GaP0.75As0.25–GaAs heterointerface, coherently strained to (110)-oriented Al0.875Ga0.125P
functional: ML-HSE06 + spin-orbit coupling
remark: this method failed a lab check
Ev(GaAs0.25P0.75) - Ev(GaAs): -0.57 eV

Ir3Se8 (space group R-3)
functional: ML-DFT-PBEsol
estimated energy gap: 0.00 eV

LiCrTiO4 (space group Pmmn)
functional: ML-DFT (r2SCAN)
incompressibility: 129 GPa

Y6MnFe (space group I4/mmm)
functional: ML-DFT (r2SCAN)
G-modulus: 27.0 GPa